KNa$_2$NbS$_4$ [P$\bar{4}$2$_1$c, #114] was studied in ML-r2SCAN and r2SCAN+rVV10, where its total (electronic + ionic) dielectric constant equals 7.3.
Within ML-r2SCAN and r2SCAN+rVV10, ZnAlSbSe [R3m] is found to have a total (electronic + ionic) dielectric constant of 11.0.
Within ML-r2SCAN+U and HSE06, La$_4$O$_4$BrCl$_3$ [P4mm, #99] is found to have a total (electronic + ionic) dielectric constant of 15.1.
Within ML-r²SCAN, HfTh$_2$Be$_2$SiO$_{10}$ [Pbam, #55] is found to have a total (electronic + ionic) dielectric constant of 18.7.
Within ML-r2SCANh, BiAg$_2$ScS$_4$ [Pmc2$_1$, #26] is found to have a total (electronic + ionic) dielectric constant of 25.2.
Sr$_{27}$O$_{26}$Te [Fm$\bar{3}$m, #225] was studied in ML-r2SCAN and HSE06, where its total (electronic + ionic) dielectric constant equals 17.1.
Within ML-r2SCAN and r2SCAN+rVV10, spinel Sc$_2$CdSe$_4$ is found to have a total (electronic + ionic) dielectric constant of 15.9.
CsAlO$_2$ [P3$_1$21, #152] was studied in ML-r²SCAN, where its total (electronic + ionic) dielectric constant equals 8.7.
Within ML-r²SCAN, EuTa$_7$O$_{19}$ [P$\bar{6}$c2, #188] is found to have a total (electronic + ionic) dielectric constant of 40.9.
Mg$_{32}$TeSe$_{25}$S$_6$ [P3m1, #156] was studied in ML-r²SCAN, where its total (electronic + ionic) dielectric constant equals 7.0.
CoFe$_2$Te$_3$ [Imm2, #44] was studied in ML-r2SCAN and r2SCAN+rVV10, where its total (electronic + ionic) dielectric constant equals 12.9.
HgZnSiSe$_4$ [I$\bar{4}$, #82] was studied in ML-r²SCAN, where its total (electronic + ionic) dielectric constant equals 11.9.